Output of a DFT surrogate.

We ran ML-r2SCAN meta-GGA on Ta5Al8Ni2Sb5 (P1) and found that its formation energy is -0.24 eV per atom.
When Al4InZnAs5S (C2) is calculated with ML-r2SCAN meta-GGA, the electronic permittivity by r2SCAN is 8.3.
When glassy Ga18S82 is calculated with ML-r²SCAN+rVV10 (remark: a learned potential made the glass), the formation energy is -0.20 eV/atom.
We ran ML-r²SCAN with HSE06's shift on glassy (ZrO2)0.751(Al2O3)0.156(SiO2)0.092 (remark: a learned potential made the glass; this method failed a lab check) and found that its predicted Tauc gap is 5.30 eV.
When interstitial Al in CdCu2GeTe2Se2 (C2) is calculated with an ML model of the study of a defect (r²SCAN+rVV10, against HSE06's band edges) (remark: further charges may be stable), the defect's formation energy in mid-gap, under the growth that favours it is 3.00 eV.
We ran ML-HSE06 + SOC on a Ga0.6875In0.3125As/Al0.0625In0.9375As heterostructure grown on GaSb(001) (remark: this method failed a lab check) and found that its electron barrier from the first layer into the second is 0.01 eV.
We ran ML-r2SCAN meta-GGA on FeCo2Ir2 (P4/m) and found that its predicted band gap is 0.00 eV.
When TlAlO2 (Ima2) is calculated with ML-HSE06 hybrid DFT, the predicted band gap is 3.46 eV.
When glassy (SrO)0.556(Al2O3)0.257(B2O3)0.132(SiO2)0.056 is calculated with ML-r²SCAN+rVV10 (remark: a learned potential made the glass), the density is 3.49 g/cm³.
We ran ML-HSE06 hybrid DFT on CaTiTeO6 (P-1) and found that its electronic permittivity is 3.64.
We ran ML-r²SCAN+rVV10 on a (130)-oriented surface of Zr3Te (Cmcm) and found that its work function is 3.71 eV.
We ran ML-HSE06 hybrid DFT on AlGa2Sb3 (I-4m2) and found that its predicted band gap is 1.16 eV.
When Bi6Eu3I2ClO12 (P21) is calculated with ML-r2SCAN meta-GGA (remark: without LO-TO splitting), the highest zone-center phonon is 595 cm⁻¹.
We ran ML-r²SCAN+rVV10 on VHf15O32 (Im-3m) and found that its formation energy is -3.72 eV per atom.
We ran an ML model of a learned potential on glassy Ta0.5Si0.5O1.868N0.255 and found that its density is 4.78 g/cm³.
We ran ML-HSE06 hybrid DFT on NpLi2IO6 (Pna21) and found that its electronic permittivity is 3.83.
We ran ML-r²SCAN+rVV10 on ZnO2F (C2221) and found that its shear modulus is 22.1 GPa.
When Zn2Ag4Y3 (Amm2) is calculated with ML-r2SCAN meta-GGA, the plasma frequency is 3.89 eV.
We ran an ML model of a dielectric-dependent hybrid + SOC on a CaGe0.5Sn0.5O3/SrSnO3 heterostructure grown on KNbO3(001) (remark: this method failed a lab check) and found that its hole barrier from the first layer into the second is 0.20 eV.
We ran ML-r²SCAN with HSE06's shift on glassy Si0.8Mg0.2O1.332N0.312 (remark: a learned potential made the glass; this method failed a lab check) and found that its predicted Tauc gap is 5.79 eV.
We ran ML-r2SCAN meta-GGA on a (10-1)-oriented surface of BaNiC2O6 (P21/m) (from the bulk band edges) and found that its ionization energy is 5.85 eV.
When ordered Li4Fe3Ti3Ta0.5Nb4.5O25 (P1) is calculated with ML-r2SCAN meta-GGA (remark: without LO-TO splitting), the highest zone-center phonon is 909 cm⁻¹.
We ran ML-RPBE on a (001)-oriented surface of Sn6Co3NiTe6 (P1) and found that its adsorption energy of H by RPBE is -0.06 eV.
When a (102)-oriented surface of NiMn3Si4 (P21) is calculated with ML-r2SCAN meta-GGA, the surface energy is 1.78 J/m².